Surrogate-model predictions

| Compound | Space group | System | Method | Result |
|---|---|---|---|---|
| monoclinic HfO2 | P21/c | Li interstitial with Ta substituting for Hf as its nearest neighbour | surrogate HSE06 | charge-neutral pair binding energy 0.82 eV |
| SiC | F-43m | Ru_Si + V_Si complex with charge -2, 3C | surrogate HSE06 | activation energy for migration 4.07 eV |